Learned estimates of DFT results for materials that may not exist (not simulated directly)

Cl(O) in K1 O3 S2 (space group Cc) was studied in ML-r2SCAN with HSE06 band edges (remark: further charges may be stable), where its trap level Et − Ev (0/1+) equals 2.1 eV.
Within ML-DFT-HSE06, vanadium on the copper site in CuCaAlTe3 (copper calcium aluminum telluride) (space group Cm) (remark: further charges may be stable) is found to have a trap level Et − Ev (0/1+) of 1.1 eV.
Within ML-r2SCAN with HSE06 band edges, Tm(i) in H1 Hg3 Mg3 O7 Tm1 (space group C2/c) (remark: further charges may be stable; 4f levels left out) is found to have a trap level Et − Ev (0/1+) of 2.8 eV.
Within ML-r2SCAN with HSE06 band edges, H(i) in B1 Cu1 O2 (space group I-42d) (remark: further charges may be stable) is found to have a trap level Et − Ev (0/1+) of 1.7 eV.
Within ML-DFT-HSE06, Sm(Cd) in Cd4ZnS5 (cadmium zinc sulfide) (space group R3m) (remark: further charges may be stable; 4f levels left out) is found to have a trap level Et − Ev (0/1+) of 2.2 eV.
Mg(Mo) in Mo2 O7 S1 (space group Pmn21) was studied in ML-DD-RSH-CAM (remark: further charges may be stable), where its trap level Et − Ev (0/1+) equals 1.4 eV.
Within ML-DFT-HSE06, Pm(Hg) in HgZn2Se3 (mercury zinc selenide) (space group Cc) (remark: further charges may be stable; 4f levels left out) is found to have a trap level Et − Ev (0/1+) of 1.4 eV.
S(As) in Al1 As1 Hg1 S1 (space group R3m) was studied in ML-DFT-HSE06 (remark: further charges may be stable), where its trap level Et − Ev (0/1+) equals 1.3 eV.
O(N) in N2 O5 Zr1 (space group Imm2) was studied in ML-r2SCAN with HSE06 band edges (remark: further charges may be stable), where its trap level Et − Ev (0/1+) equals 1.4 eV.
Within ML-r2SCAN with HSE06 band edges, O(Sb) in ScPtSb (scandium platinum antimonide) (space group F-43m) (remark: further charges may be stable) is found to have a trap level Et − Ev (0/1+) of 0.0 eV.
Within ML-DFT-HSE06, W(Zn) in Zn3Sc2N4 (zinc scandium nitride) (space group P63/mmc) (remark: further charges may be stable) is found to have a trap level Et − Ev (0/1+) of 1.8 eV.
Within ML-DFT-HSE06, Te(i) in MgZn7Hg7Te15 (magnesium zinc mercury telluride) (space group I-42d) (remark: further charges may be stable) is found to have a trap level Et − Ev (0/1+) of 0.3 eV.
Within ML-r2SCAN+rVV10 with HSE06 band edges, Y on Cu's site in Cu2SiTeS2 (space group Imm2) (remark: further charges may be stable) is found to have a trap level Et − Ev (0/1+) of 0.9 eV.
Ca(Al) in AlN (aluminum nitride) (space group P63mc) was studied in ML-DD-RSH-CAM (remark: further charges may be stable), where its trap level Et − Ev (0/1+) equals 0.9 eV.
Within ML-r2SCAN with HSE06 band edges, V(O) in CdAl2O4 (cadmium aluminum oxide) (space group Fd-3m) (remark: further charges may be stable) is found to have a trap level Et − Ev (0/1+) of 2.9 eV.
H(i) in Ag1 Ca1 In1 Se4 Zn1 (space group I-4) was studied in ML-r2SCAN+rVV10 with HSE06 band edges (remark: further charges may be stable), where its trap level Et − Ev (0/1+) equals 1.5 eV.
Ni on Li's site in Li4OCl2 (space group I4/mmm) was studied in ML-DFT-HSE06 (remark: further charges may be stable), where its trap level Et − Ev (0/1+) equals 3.1 eV.
V(O) in Ni1 O3 Si1 (space group C2/c) was studied in ML-DFT-HSE06 (remark: further charges may be stable), where its trap level Et − Ev (0/1+) equals 2.2 eV.
As(Ge) in Ge2 Se1 Te1 (space group Pm) was studied in ML-DFT-HSE06 (remark: further charges may be stable), where its trap level Et − Ev (0/1+) equals 0.2 eV.
Nb vacancy in Li3NbO4 (space group I4/mmm) was studied in ML-DFT-HSE06 (remark: further charges may be stable), where its trap level Et − Ev (0/1+) equals 1.0 eV.
O on F's site in BaZnF4 (space group Cmc21) was studied in ML-r2SCAN with HSE06 band edges (remark: further charges may be stable), where its trap level Et − Ev (0/1+) equals 0.9 eV.
H(i) in Ge1 O8 Sn3 (space group Immm) was studied in ML-r2SCAN with HSE06 band edges (remark: further charges may be stable), where its trap level Et − Ev (0/1+) equals 2.8 eV.
Y(Cd) in Cd2 Hg1 S2 Se1 (space group Cmc21) was studied in ML-DD-RSH-CAM (remark: further charges may be stable), where its trap level Et − Ev (0/1+) equals 1.8 eV.
Within ML-DFT-HSE06, Ba(i) in Ba3AlP3 (barium aluminum phosphide) (space group Cmce) (remark: further charges may be stable) is found to have a trap level Et − Ev (0/1+) of 1.5 eV.
F on O's site in Sr2In2O5 (space group Ima2) was studied in ML-DFT-HSE06 (remark: further charges may be stable), where its trap level Et − Ev (0/1+) equals 2.3 eV.
Se on P's site in ZnP2 (space group I4122) was studied in ML-r2SCAN with HSE06 band edges (remark: further charges may be stable), where its trap level Et − Ev (0/1+) equals 1.4 eV.
Cl on Se's site in InSe (space group P63/mmc) was studied in ML-DFT-HSE06 (remark: further charges may be stable), where its trap level Et − Ev (0/1+) equals 1.2 eV.
Se on Cd's site in Cd2SeS (space group P-4m2) was studied in ML-r2SCAN+rVV10 with HSE06 band edges (remark: further charges may be stable), where its trap level Et − Ev (0/1+) equals 0.5 eV.
Sr(Ag) in Ag2W2O7 (silver tungsten oxide) (space group P-1) was studied in ML-DD-RSH-CAM (remark: further charges may be stable), where its trap level Et − Ev (0/1+) equals 3.1 eV.
V(Sb) in Al3 O14 Sb1 Sn2 Sr3 (space group P321) was studied in ML-r2SCAN with HSE06 band edges (remark: further charges may be stable), where its trap level Et − Ev (0/1+) equals 1.5 eV.
F on O's site in Li4GeO4 (space group Cmcm) was studied in ML-r2SCAN with HSE06 band edges (remark: further charges may be stable), where its trap level Et − Ev (0/1+) equals 4.3 eV.